Within ML-DFT-r2SCAN, CuBi$_2$As (P4/mmm) is found to have an electronic DOS g(E$_F$) of 0.430 per eV per atom.
Within ML-r²SCAN+rVV10, Ta$_3$Ni$_3$Te$_9$Pd$_5$Rh$_3$ (P4/mmm) is found to have a color coordinate L* of 74.3.
Ge$_2$SnSe$_4$ (C2/m) was studied in ML-r²SCAN+rVV10, where its Ranganathan–Ostoja-Starzewski anisotropy index equals 2.11.
Within ML-DFT-r2SCAN, Ca2As2O5 (P21/c) (at 300 K) is found to have a lattice part of the thermal conductivity along c of 2.22 W/(m·K).
Ta$_3$CrGa$_8$ (P6/mmm) was studied in ML-DFT-r2SCAN, where its average interband ε₂ between 800 and 2500 nm equals 40.7.
In$_8$As$_7$NS$_{32}$ (P-4) was studied in ML-r²SCAN+rVV10 shifted to the HSE06 gap, where its estimated E$_{onset}$ − E$_g$ equals 0.156 eV.
Within ML-vdW-DF3-opt2, Cu$_2$InI$_3$ (Cmcm) is found to have an estimated smallest direct gap of 1.47 eV.
Ba4La6ZrSnSb6O32 (R3m) was studied in ML-DFT-r2SCAN, where its band-gap shift per unit pressure equals 56 meV/GPa.
Be$_2$CdCaS$_4$ (I-42m) was studied in ML-DFT-r2SCAN, where its highest polar longitudinal optical phonon frequency equals 581 cm-1.
Ta$_3$Ti$_6$V$_4$Ga$_6$Ru (P4/mbm) was studied in ML-DFT-r2SCAN, where its maximum sphere-projected spin moment equals 1.50 Bohr magnetons.
Within ML-HSE06 with spin–orbit coupling, the InAs$_{0.4375}$P$_{0.5625}$/AlAs$_{0.125}$Sb$_{0.875}$ heterojunction, pseudomorphic on GaSb(001) is found to have an estimated band gap of the second layer of 1.49 eV.
ZrMgNi$_2$In$_4$ (Amm2) was studied in ML-DFT-r2SCAN, where its interband contribution to ε$_2$ at 1 eV equals 33.7.
TaAl$_{14}$ (P4$_2$/mnm) was studied in ML-DFT-r2SCAN, where its color coordinate L* equals 91.1.
Tl$_3$Sc$_2$PS$_6$ (C2/m) was studied in ML-DFT-r2SCAN, where its estimated smallest same-k valence-to-conduction gap with SOC equals 1.06 eV.
Within ML-DFT-r2SCAN, FeSbHg2 (I4/mmm) is found to have an interband contribution to ε$_2$ at 1 eV of 33.1.
Within ML-DFT-r2SCAN, Zr$_2$IrPtCu$_2$In$_2$ (P-4m2) is found to have a bulk-to-shear modulus ratio of 4.21.